Estimates, from a fitted model

# ML-estimated fundamental band gap [eV]; ML-estimated thermal conductivity [W m⁻¹ K⁻¹]
Ba0.8La0.2Ti0.98Fe0.02O3 = 3.19, 2.05
TiCrSbO6 = 2.27, 7.4
Te3As [R-3] = 0.69, 1.00
As1.85Sb0.15O3 = 3.75, 1.68
Sr0.2Pb0.8F2 = 5.75, 0.84
BiCuOTi0.03Se0.97 = 0.81, 0.88
Zn0.8Ca0.2O = 3.50, 6.7
Co4SiC4 = 0.56, 10.1
Cs2As2PdSe6 = 1.29, 0.77
CdCsP = 1.08, 1.84
Cd0.22Hg0.78Se = 0.48, 0.92
Fe2Ca3O6 = 2.15, 4.66
CuC0.5Hf0.5SNI0.01 = 3.03, 2.09
BiOBr0.52I0.48 = 1.85, 0.87
Hf3Dy2Sm4Na2O16 = 5.13, 1.59
ScNi2Ta0.9Sb0.1O6 = 3.12, 4.55
SbTmS3 = 1.50, 1.05
FeNaRb2I6 = 1.76, 0.59
GeS0.58Se0.42 = 1.38, 1.43
LaFeS2Br = 1.55, 1.33
Sr0.7Eu0.3Mn2P2 = 0.64, 2.82
In2Se2.36Te1.64Zn [I-42m] = 1.58, 1.97
Pb0.88Sn0.12Te = 0.19, 1.57
CrZnCaO = 1.13, 3.59
SrZr2O5 = 5.03, 3.28
CaLi2Si2GeS8 = 3.29, 1.30
Zn0.07Mg0.93S = 4.97, 3.75